# Machine-learning estimates

Crystal & Symmetry & Method & F$_{vib}$(100 K) [meV/atom] \\
\hline
K$_{4}$Ta$_{3}$O$_{10}$ & I4/mmm, No. 139 & ML-r2SCAN & 51.4 \\
FrSH & I4/m, No. 87 & ML-r2SCAN+rVV10 & 77.0 \\
MgCu$_{2}$Te$_{4}$ & I4$_{1}$/amd, No. 141 & ML-r2SCAN+U & 14.8 \\
LiAs4O6I & P6/mmm & ML-r2SCAN+rVV10 & 57.6 \\
MnAuGe & F$\bar{4}$3m, No. 216 & ML-r2SCAN & 18.1 \\
Ti$_{2}$AlIn$_{2}$Ga$_{5}$O$_{14}$ & P1, No. 1 & ML-r2SCAN+U & 65.8 \\
BaSrAg$_{2}$P$_{2}$ & P$\bar{3}$m1, No. 164 & ML-r2SCAN & 19.0 \\
CuMn2F12 & P-1 & ML-r2SCAN+rVV10 & 59.5 \\
Ca$_{4}$Zr$_{8}$BeCu$_{3}$O$_{24}$ & Fmm2, No. 42 & ML-r2SCAN+U & 63.9 \\
In$_{6}$TaS$_{12}$ & P$\bar{1}$, No. 2 & ML-r2SCAN & 29.6 \\
CsK$_{2}$Au$_{3}$P$_{2}$ & R$\bar{3}$m, No. 166 & ML-r2SCAN & 12.5 \\
Zn2SnTe4 & I-4 & ML-r2SCAN & 12.9 \\
RbIn$_{3}$Te$_{5}$ & C2/m, No. 12 & ML-r2SCAN & 4.8 \\
BeSbSe2F & P-1 & ML-r2SCAN+rVV10 & 39.7 \\
Ag$_{2}$FeGeS$_{4}$ & Pmn2$_{1}$, No. 31 & ML-r2SCAN & 29.2 \\
Sc$_{3}$CoTa$_{4}$ & Immm, No. 71 & ML-r2SCAN & 23.3 \\
BiSbTe3 & C2/m & ML-r2SCAN+rVV10 & 3.8 \\
Sr2PtTe & Fm-3m & ML-r2SCAN & 4.9 \\
NaVSi2O6 & C2/c & ML-r2SCAN+U & 88.4 \\
InUBr6 & R-3 & ML-r2SCAN+U+rVV10 & 3.8 \\
InGaAlSb$_{3}$ & Imm2, No. 44 & ML-r2SCAN+rVV10 & 21.7 \\
Ti$_{4}$Ge$_{3}$Si & P2$_{1}$/m, No. 11 & ML-r2SCAN & 41.4 \\
calcium iridate & C2/m, No. 12 & ML-r2SCAN & 64.8 \\
Y$_{2}$Nb$_{4}$GeSe$_{11}$ & R3m, No. 160 & ML-r2SCAN & 25.0 \\
Cu2FeTaO6 & P1 & ML-r2SCAN+U & 62.5 \\
CaAc2Se4 & I-42d & ML-r2SCAN+rVV10 & 15.2 \\
CeYNi4 & F-43m & ML-r2SCAN & 22.1 \\
BaHf(PO$_{4}$)$_{2}$ & P$\bar{3}$, No. 147 & ML-r2SCAN & 83.0 \\
ZrTi2Ni4As4 & I-42m & ML-r2SCAN & 36.2 \\
HgZn7(O2)8 & R-3 & ML-r2SCAN & 62.9 \\
gallium(III) phosphite & P6$_{3}$/m, No. 176 & ML-r2SCAN & 122.6 \\
Pd$_{2}$FeAsO$_{6}$ & P1, No. 1 & ML-r2SCAN+U & 66.4 \\